Predictions of a model fitted to DFT for possibly hypothetical materials (not first-principles results)

[ML-r2SCAN+U] Y7AlW8O32 in #42: hole effective mass = 6.6 m_e
[ML-DFT-r2SCAN] CsK3Rb2Pd3Cl18 in #156: hole effective mass = 4.2 m_e
[ML-DFT-r2SCAN] Lu3O3(OH)Se in #166: hole effective mass = 1.02 m_e
[ML-DFT-r2SCAN] Cs2TeF6 in #186: hole effective mass = 13.2 m_e
[ML-DFT-r2SCAN] SrSc2WN4 in #61: hole effective mass = 1.05 m_e
[ML-HSE06 with spin-orbit coupling where it matters, averaged at 300 K] AgCd2InS4 in #9, carriers: holes: average effective mass of holes with the HSE06 hybrid functional = 0.88 m_e
[ML-r2SCAN+U] Ac2ScMoO6 in #14: hole effective mass = 3.8 m_e
[ML-r2SCAN+U] Cs2HAsO4·2H2O in P21/c: hole effective mass = 27.7 m_e